ML estimates

When Fm-3m Pt(100) on Fm-3m GeTe(111) is calculated with ML-r2SCAN+rVV10 with HSE06 band edges (remark: this method failed a lab check), the Schottky barrier Φ_n is 0.28 eV.